At the ML-rev-vdW-DF2 level, monoclinic La4B4Cl5 [C2/m] shows a ΔHf of -1.63 eV per atom.